Machine-learning estimates, not calculations

A complex of a bromine atom occupying an oxygen lattice site and a calcium atom occupying a hafnium lattice site in monoclinic hafnium oxide in P21/c, No. 14 was studied in estimated HSE06, where its E_bind (isolated defects minus complex) for Fermi level at the host's own trapped hole's level equals 1.14 eV.
Within estimated HSE06, a complex of a copper atom occupying a silicon lattice site and an iron atom occupying a carbon lattice site in 4H-silicon carbide is found to have an E_bind (isolated defects minus complex) for Cu_Si^{1-} + Fe_C^{1+} -> (Cu_Si–Fe_C)^{0} of 3.25 eV.